ML estimates for materials that may not exist:

With ML-r²SCAN, we obtain for ScSbSe in Pnma a bulk modulus of 70 GPa. With ML-r²SCAN, we obtain for Sc5Si2S3 in Cmmm a bulk modulus of 95 GPa. With ML-r²SCAN, we obtain for Mn4Ga8Co15Os in Amm2 a bulk modulus of 183 GPa. Calculations on HfPu3O8 in Pm-3m, #221 with ML-r²SCAN yield a bulk modulus of 214 GPa.